These calculated values have been blurred a little, so none is exact

When a single Cr interstitial immediately neighbouring Au occupying one Si site in diamond cubic Si is calculated with approximate HSE06, the depth of the 0/-1 level below the CBM is 0.29 eV.
We ran approximate HSE06 on a complex of Cu in place of one Ga atom and Ga replacing an As atom in zinc-blende GaAs (remark: Cu_Ga–Ga_As can rearrange into a lower defect) and found that its -1/-2 transition level relative to the CBM (downward) is 0.96 eV.